crystal & space group & case & theory & remark & result \\
\hline
amorphous Sb25Se41Te34 & - & - & ML-r²SCAN & a learned potential made the glass & static relative permittivity 33.5 \\
a-Te0.57Ge0.26Sb0.11Se0.06 & - & - & ML-r²SCAN+rVV10 & a learned potential made the glass & E-modulus 21.8 GPa \\
Mo2N(001) [I41/amd]/Al4CO4(010) [Cmc21] interface & - & - & ML-r²SCAN+rVV10 with HSE06 band edges & this method failed a lab check & n-type barrier height 1.66 eV \\
Al(110) [Fm-3m]/CaMg2N2(0001) [P-3m1] interface & - & - & ML-r²SCAN+rVV10 with HSE06 band edges & this method failed a lab check & n-type barrier height 1.63 eV \\
Fe0.64Mo0.2B0.16 amorphous alloy & - & - & ML-r²SCAN & a learned potential made the glass & formation energy 0.13 eV/atom \\
Ti(0001) [P63/mmc]/CaSnO3(001) [Pnma] interface, coincidence cell 2 & - & - & ML-r²SCAN+rVV10 with HSE06 band edges & this method failed a lab check & n-type barrier height -0.02 eV \\
Lu2CeCaNa6O9 & Fd-3m, no. 227 & - & ML-r²SCAN & - & effective mass of a hole (m*_h) 4.1 m0 \\
nickel(II) tungstate & C2/m, no. 12 & - & ML-PBEsol+U & without LO-TO splitting & highest-frequency Γ mode without LO–TO splitting 962 cm⁻¹ \\
β-Zn2SeO3Cl2 & - & native Cl interstitial, in the growth limit that most favours this defect & ML-r²SCAN with HSE06 band edges & further charges may be stable & formation energy for E_F in the middle of the band gap 1.48 eV \\
ML BiOBr/VSe2 & - & - & ML-r²SCAN+rVV10 with HSE06 band edges & this method failed a lab check & n-type barrier height 0.34 eV \\
Zr in the Al matrix (T = 400 K) & - & - & ML-r²SCAN & - & Gibbs energy of GB segregation -0.47 eV \\
Sc4B6O15 & R3, no. 146 & B antisite on the Sc site & ML-DD-RSH-CAM & further charges may be stable & trap level E_t − E_v (-/0) 6.82 eV \\